Estimated by a model fitted to DFT

cubic Ag2O(100)/monoclinic Sc2Si2O7(010) interface by ML-predicted r2SCAN+rVV10 -> ideal work of separation (W_sep) 1.62 J m-2
cubic BeS(110)/orthorhombic FeSe2(010) interface by ML-predicted r2SCAN+rVV10 -> ideal work of separation (W_sep) 1.59 J m-2
Fm-3m Pt(110) on P63/mmc CuScO2(10-10) by ML-predicted r2SCAN+rVV10 (remark: this method failed a lab check: work of separation) -> ideal work of separation (W_sep) 1.61 J m-2
monoclinic Ir4Si5(001)/tetragonal Cu2CdSiTe4(103) interface by ML-predicted r2SCAN+rVV10 (remark: this method failed a lab check: work of separation) -> ideal work of separation (W_sep) 1.3 J m-2
α-cristobalite-structured SiO2(001) with an Al(001) overlayer by ML-predicted r2SCAN+rVV10 (remark: this method failed a lab check: a work of adhesion's change between two substrates) -> separation work 1.81 J m-2
fcc Au(100)/cubic HfPdSn(100) interface by ML-predicted r2SCAN+rVV10 (remark: this method failed a lab check: work of separation) -> ideal work of separation (W_sep) 2.86 J m-2
MgTiO3(10−14) with an AgMg(110) overlayer by ML-predicted r2SCAN+rVV10 (remark: this method failed a lab check: a work of adhesion's change between two substrates) -> separation work 0.82 J m-2
tetragonal Nb4N5(100)/trigonal CaZn2As2(0001) interface by ML-predicted r2SCAN+rVV10 (remark: this method failed a lab check: work of separation) -> ideal work of separation (W_sep) 1.52 J m-2